Estimated by a model fitted to DFT

{"formula": "bcc Nb(110)/β-TeO3(0001) junction", "xc": "ML-r²SCAN+rVV10", "remark": "this method failed a lab check: work of separation", "work of separation [J/m²]": 6.75}
{"formula": "hexagonal Cr2AlC(0001)/cementite-type Cr3C(001) junction", "xc": "ML-r²SCAN+rVV10", "work of separation [J/m²]": 6.07}
{"formula": "V(110) on HfSiO4(100) (zircon structure)", "xc": "ML-r²SCAN+rVV10", "remark": "this method failed a lab check: a work of adhesion's change between two substrates", "work of separation [J/m²]": 1.68}
{"formula": "Ca(001)/OsB2(110)", "xc": "ML-r²SCAN+rVV10", "remark": "this method has passed no lab check, and failed one on pairs that react", "work of separation [J/m²]": 2.53}
{"formula": "Pm-3m ScAl3(100) on P63/mmc Zr3Al3C5(0001)", "xc": "ML-r²SCAN+rVV10", "work of separation [J/m²]": 2.25}
{"formula": "tetragonal Ti5Te4(110)/palmierite-type Ba3P2O8(0001) junction", "xc": "ML-r²SCAN+rVV10", "remark": "this method failed a lab check: work of separation", "work of separation [J/m²]": 0.27}
{"formula": "hexagonal WC(10-10)/tetragonal Ta2B(001) junction", "xc": "ML-r²SCAN+rVV10", "work of separation [J/m²]": 6.18}
{"formula": "hexagonal PbI2(0001)/hexagonal Sc2O2S(0001) junction", "xc": "ML-r²SCAN+rVV10", "work of separation [J/m²]": 0.22}
{"formula": "I41md TaAs(001) on I4/mcm Hf2Si(101)", "xc": "ML-r²SCAN+rVV10", "work of separation [J/m²]": 4.77}
{"formula": "orthorhombic Sr2In2O5(100)/cubic InP(110) junction", "xc": "ML-r²SCAN+rVV10", "work of separation [J/m²]": 2.13}
{"formula": "cubic CdS(100)/cubic BaO(100) junction", "xc": "ML-r²SCAN+rVV10", "work of separation [J/m²]": 0.8}
{"formula": "Fd-3m LiZn(111) on I4/mmm Gd2BiO2(101)", "xc": "ML-r²SCAN+rVV10", "work of separation [J/m²]": 1.29}